A fitted model's guesses (not simulated directly).

RbBiSe$_2$ [No. 166], neutral $\mathrm{V_{Se}}$ center, in the selenium-rich limit; ML-r²SCAN+rVV10; defect formation enthalpy ΔH$_f$ 2.55 eV